Crystal; Space group; Theory; Electronic polarizability α_e [Å³ per formula unit]
C28H40O2; P-1; ML-r2SCAN meta-GGA; 24.5
K2SrAgBiAu2S5; P1; ML-r2SCAN and r2SCAN+rVV10; 41.8
Al2Ag2Ge3Se4S3; C2; ML-r2SCAN meta-GGA; 54.3
Yb2Se3O12; C2/c; ML-HSE06 hybrid DFT; 23.4
LaSbO4; C2/c; ML-r2SCAN meta-GGA; 9.9
UBi2O6; C2/m; ML-r2SCAN and r2SCAN+rVV10; 19.9
Mn(BF4)F; C2/c; ML-HSE06 hybrid DFT; 5.21
GaCr7O12; R-3; ML-HSE06 hybrid DFT; 23.8
Ba4MgSi2F18; P4_2nm; ML-r2SCAN meta-GGA; 23.9
ScNbO4; P2/c; ML-r2SCAN meta-GGA; 9.3
Y2MnFeO6; P2_1/c; ML-HSE06 hybrid DFT; 15.5
Ta3Sb2Se5; I-43m; ML-r2SCAN meta-GGA; 43.8
CuZn2GaS4; I-4; ML-HSE06 hybrid DFT; 22.3
Zn2MoO5; C2; ML-HSE06 hybrid DFT; 12.1
CaPdWO6; P312; ML-r2SCAN meta-GGA; 16.8
Ba3Hf2ZrO9; P-3m1; ML-r2SCAN meta-GGA; 27.6